Learned estimates of DFT results for known or invented materials

Within ML-r2SCAN meta-GGA, BiTi3Y6Li5O20(010) (Pca21) is found to have an ionisation energy of 6.1 eV.
Within ML-r²SCAN+rVV10, BiAgCs2Cl6(111) (Fm-3m) is found to have an ionisation energy of 5.6 eV.
Within ML-r2SCAN meta-GGA, V2ScCs3O8(10-11) (P-3m1) is found to have an ionisation energy of 5.0 eV.
Within ML-r2SCAN meta-GGA, VHfN3(100) (Pnma) is found to have an ionisation energy of 5.9 eV.
Within ML-r2SCAN meta-GGA, Zn3N2(01-12) (R-3c) is found to have an ionisation energy of 4.5 eV.
The (211) surface of LiBi3Sb10O21 (P1) was studied in ML-r2SCAN meta-GGA, where its ionisation energy equals 5.4 eV.
Within ML-r2SCAN meta-GGA, the (0001) surface of CaZn2As2 (P-3m1) is found to have an ionisation energy of 4.6 eV.
InAcS2(0001) (R-3m) was studied in ML-r²SCAN+rVV10, where its ionisation energy equals 5.0 eV.